Surrogate-model predictions

We ran ML-r2SCAN+rVV10 on the bismuth(0001)/monolayer bismuth oxychloride junction and found that its ideal work of separation (unrelaxed) is 0.3 J m-2.
We ran ML-r2SCAN+rVV10 on monolayer BiOCl on NbS2 and found that its ideal work of separation (unrelaxed) is 0.2 J m-2.
We ran ML-HSE06 on K3(CO3)H (P63/m) and found that its high-frequency dielectric constant is 2.2.
We ran ML-r2SCAN on zirconium tin silicide (Zr6SnSi2) (No. 58) and found that its Drude plasma frequency is 2.2 eV.
We ran ML-r2SCAN+rVV10 on KGaPH (No. 156) and found that its bulk modulus B is 37 GPa.
When Fm-3m lithium oxide (111) on top of I4/mcm thallium indium diselenide (211) is calculated with ML-r2SCAN+rVV10 with HSE06 band edges, the valence-band edge of Li2O above that of TlInSe2 is -1.3 eV.
When the intermetallic ZrAgIn (10-13) surface (No. 187) is calculated with ML-r2SCAN, the γ_surf is 1.3 J m-2.
We ran ML-r2SCAN+rVV10 with HSE06 band edges on the interface between rhodium(111) and lanthanum aluminate (11−20) (rhombohedral perovskite structure) and found that its Schottky barrier height for electrons is 2.0 eV.